ML estimates for materials that may not exist (not first-principles results)

Calculations on the In$_2$GaAlP$_4$ (110) surface (space group I$\bar{4}$2m, tetragonal) with ML-r2SCAN+rVV10 yield a surface energy of 0.94 J/m².